Estimated by a model fitted to DFT

Cd substituting for Hf and substitutional Te on the O site side by side in zircon-type HfSiO4 was studied in ML-estimated HSE06 (remark: shallow levels aren't counted), where its ε(-1/-2) measured down from the conduction band edge equals 4.35 eV.

Within ML-predicted HSE06, a nearest-neighbor pair of a Si atom occupying a Hf site and substitutional Sc on the Hf sublattice in monoclinic HfO2 (remark: shallow levels aren't counted) is found to have a depth of the +1/0 level below the CBM of 5.19 eV.

Within ML-predicted HSE06, a complex of a substitutional B impurity at the Si site and vanadium in an interstitial position in alpha-quartz SiO2 (remark: shallow levels aren't counted) is found to have a transition level below conduction band (+1/0) of 3 eV.

Within estimated HSE06, the P_N-Cu_i complex in Si2N2O (space group Cmc21) (remark: shallow levels aren't counted) is found to have a +1/-1 thermodynamic level below the CBM of 2.09 eV.

An interstitial Cu atom immediately neighbouring the Al-on-C substitution in C (space group Fd-3m) was studied in estimated HSE06 (remark: shallow levels aren't counted), where its +1/0 thermodynamic level below the CBM equals 4.94 eV.

Within ML-HSE06, Sc on Zr's site next to interstitial Co in ZrSiO4 (space group I41/amd) (remark: shallow levels aren't counted) is found to have a CBM-referenced depth of ε(+1/0) of 3.07 eV.

Within surrogate HSE06, the N-on-O substitution with interstitial Na as its nearest neighbour in wurtzite ZnO (space group P63mc) (remark: shallow levels aren't counted) is found to have a +4/+1 level below the conduction band minimum of 2.46 eV.

Within ML-HSE06, a Si_F substitution paired with interstitial Co in fluorite CaF2 (remark: shallow levels aren't counted) is found to have a transition level below conduction band (+4/+2) of 5.91 eV.